compound & functional & remark & ΔV$_T$ [V] \\
\hline
a-SiO$_2$/(V,B)O$_x$/a-HfO$_2$ (V:B = 75:25 in the interlayer) & ML-r²SCAN & a learned potential made the glass; this method failed a lab check; the HfO2 is largely crystalline & -0.206 \\